ML-r2SCAN+rVV10 gives P₂O₅–ZnO–Al₂O₃–SnO₂ glass (24.3 mol% P₂O₅, 41.9 mol% ZnO, 10.8 mol% Al₂O₃, 23 mol% SnO₂) (remark: a learned potential made the glass) a density of 4.09 g cm⁻³.